Machine-learning estimates, not calculations

formula & symmetry & system & method & migration barrier [eV] \\
\hline
θ-Al2O3 & - & Co_i migration, q = +2 & surrogate hybrid DFT (HSE06) & 0.48 \\
TiSi2 & Fddd & O migration by the vacancy mechanism, C54, on Ti's site, paired with a vacancy of Ti & ML-predicted DFT (r2SCAN) & 3.52 \\